In place of calculations or measurements, all entries below give a machine-learned model's estimate of what the named method would yield. Some random noise has been added.

For an extra Ni atom between lattice sites at the interface that SiGe(001) forms with YGe (remark: an idealized interface), the segregation energy (minimum dopant energy over interface sites minus its energy within the semiconductor) expected from estimated r2SCAN is about -2.2 eV.
For a monovacancy with one Bi and three Sn substituted in its first shell in Ge (remark: all defects neutral), the estimated HSE06 total binding energy is 3.7 eV.
[estimated HSE06] The binding energy (separated minus paired, all defects neutral) for P occupying one Si site directly beside the C_i defect in SiGe, ordered as zinc blende (the real alloy is random) is about 1.1 eV.
In estimated HSE06, the defect binding energy (pair and separate parts all uncharged, positive means bound) associated with interstitial Ti immediately neighbouring substitutional Ba on the Ga site in GaN is 3.5 eV.
